Na2CdSiS4 in Pmn21 by ML-r2SCAN+rVV10 → r2SCAN-BTE orientationally averaged lattice thermal conductivity at 300 K in the isotopically pure limit 1.6 W/mK
lithium aluminium oxide (LiAlO2) in R-3m by ML-DFT (r2SCAN) → r2SCAN-BTE orientationally averaged lattice thermal conductivity at 300 K in the isotopically pure limit 25 W/mK
CaB2TeO6 in Cc, temperature: 300 by ML-DFT (r2SCAN) → r2SCAN-BTE orientationally averaged lattice thermal conductivity at 300 K in the isotopically pure limit 2.6 W/mK
NdMnPO in P1, temperature: 300 by ML-DFT (r2SCAN) → r2SCAN-BTE orientationally averaged lattice thermal conductivity at 300 K in the isotopically pure limit 8 W/mK
Sb2OS2 in C2/m by ML-r2SCAN+rVV10 → r2SCAN-BTE orientationally averaged lattice thermal conductivity at 300 K in the isotopically pure limit 2.5 W/mK
AlSnF7 in C2/c by ML-DFT (r2SCAN) → r2SCAN-BTE orientationally averaged lattice thermal conductivity at 300 K in the isotopically pure limit 4 W/mK
CuAl2Sn2P5 in C2, evaluated at temperature T = 300 K by ML-DFT (r2SCAN) → isotopically pure lattice thermal conductivity 21 W/mK
YGaHg2F10 in P21, temperature: 300 by ML-DFT (r2SCAN) → r2SCAN-BTE orientationally averaged lattice thermal conductivity at 300 K in the isotopically pure limit 1.0 W/mK
Fe3Al4O9 in R3, evaluated at temperature T = 300 K by ML-DFT (r2SCAN) → isotopically pure lattice thermal conductivity 11 W/mK
CdAlNpO6 in P-31c by ML-DFT (r2SCAN) → r2SCAN-BTE orientationally averaged lattice thermal conductivity at 300 K in the isotopically pure limit 5 W/mK
Nd2ZrO5 in Cmcm by ML-DFT (r2SCAN) → r2SCAN-BTE orientationally averaged lattice thermal conductivity at 300 K in the isotopically pure limit 8 W/mK
CoPd2ZrO6 in Pmc2_1, evaluated at temperature T = 300 K by ML-r2SCAN+U → isotopically pure lattice thermal conductivity 9 W/mK
AlTiNbO6 in Cmmm, temperature: 300 by ML-DFT (r2SCAN) → r2SCAN-BTE orientationally averaged lattice thermal conductivity at 300 K in the isotopically pure limit 7 W/mK
TlHO in F-43m, temperature: 300 by ML-DFT (r2SCAN) → r2SCAN-BTE orientationally averaged lattice thermal conductivity at 300 K in the isotopically pure limit 2.3 W/mK
TlTaW2Te6 in P-62m, evaluated at temperature T = 300 K by ML-r2SCAN+rVV10 → isotopically pure lattice thermal conductivity 2.8 W/mK
AmB4O8 in P6_3mc, evaluated at temperature T = 300 K by ML-DFT (r2SCAN) → isotopically pure lattice thermal conductivity 9 W/mK
ordered Hg0.5Cd0.5Te in P-62m, evaluated at temperature T = 300 K by ML-r2SCAN+rVV10 → isotopically pure lattice thermal conductivity 0.6 W/mK
Nd3O4F in R-3m, temperature: 300 by ML-DFT (r2SCAN) → r2SCAN-BTE orientationally averaged lattice thermal conductivity at 300 K in the isotopically pure limit 3 W/mK
H3NbO(CO3)(O2)2 in Cm, evaluated at temperature T = 300 K by ML-DFT (r2SCAN) → isotopically pure lattice thermal conductivity 2.0 W/mK
K3Ta10Nb5O39 in Pnma, at 300 K by ML-DFT (r2SCAN) → isotopically pure lattice thermal conductivity 1.6 W/mK
barium aluminum oxide (BaAl2O4) in Fd-3m by ML-DFT (r2SCAN) → r2SCAN-BTE orientationally averaged lattice thermal conductivity at 300 K in the isotopically pure limit 2.8 W/mK
MgSb2S4 in Fd-3m, evaluated at temperature T = 300 K by ML-DFT (r2SCAN) → isotopically pure lattice thermal conductivity 2.3 W/mK
La6NiGe2Te14 in P1, evaluated at temperature T = 300 K by ML-DFT (r2SCAN) → isotopically pure lattice thermal conductivity 0.7 W/mK
Ga3SiAsTeSe2 in C2, temperature: 300 by ML-DFT (r2SCAN) → r2SCAN-BTE orientationally averaged lattice thermal conductivity at 300 K in the isotopically pure limit 9 W/mK